# Properties predicted by machine learning for real and hypothetical materials

ML-DFT-PBEsol predicts that Ca2MgCo4Ni8C9 [P4/mmm] has a magnetisation μ0M of 0.016 T.